Estimated by a model fitted to DFT

Task: estimate the ML-r²SCAN+rVV10 result for a monoclinic HgCdO₂(100)/zinc-blende BN(110) stack.
Answer: work of separation 1.51 J/m²

Task: estimate the ML-r²SCAN+rVV10 result for Fm-3m GdSb(100) on P63/mmc Os(10-10).
Answer: work of separation 3.17 J/m²

Q: What does ML-r²SCAN+rVV10 give for a t-ZrO₂(100)/trigonal BaMg₂P₂(0001) stack?
A: The work of separation is 1.75 J/m².

Q: What does ML-r²SCAN+rVV10 give for a monoclinic Pd₇Se₂(001)/cubic ScPd₃(100) stack?
A: The work of separation is 3.42 J/m².